Learned estimates of DFT results (not first-principles results).

Crystal	Theory	Remark	Threshold voltage shift [V]
a-SiO2/a-HfO2 (oxide layer: 75% Na + 25% Tb)	ML-r2SCAN meta-GGA	a learned potential made the glass; this method failed a lab check; the HfO2 is largely crystalline	-1.353
a-SiO2/a-HfO2 (oxide layer: 75% Ag + 25% Mo)	ML-r2SCAN meta-GGA	a learned potential made the glass; this method failed a lab check; the HfO2 is largely crystalline	-0.859
a-SiO2/a-HfO2 (oxide layer: 50% Mg + 50% Ra)	ML-r2SCAN meta-GGA	a learned potential made the glass; this method failed a lab check; the HfO2 is largely crystalline	-0.795
a-SiO2/a-HfO2 (oxide layer: 50% Ac + 50% Ti)	ML-r2SCAN meta-GGA	a learned potential made the glass; this method failed a lab check; the HfO2 is largely crystalline	-0.376